A fitted model's guesses for materials that may not exist (not first-principles results):

ML-DFT-r2SCAN predicts that a-SiO2/a-HfO2 (oxide layer: 50% Ag + 50% Y, 10.9×10¹⁴ cations/cm²) (remark: a learned potential made the glass; this method failed a lab check; the HfO2 is largely crystalline) has a threshold shift of -0.855 V. ML-r2SCAN+rVV10 with HSE06 band edges predicts that the NiAl (110)–zircon-structured YVO4 (100) interface has an electron barrier of 0.31 eV. ML-r2SCAN+rVV10 predicts that rhombohedral Ca6Zn23 (R-3m, No. 166) has a bulk modulus of 66 GPa. ML-r2SCAN+D3 predicts that a-Ge–Sb–Te–S (26 at.% Ge, 22 at.% Sb, 41 at.% Te and 11 at.% S) (remark: a learned potential made the glass) has a formation energy of -0.01 eV/atom.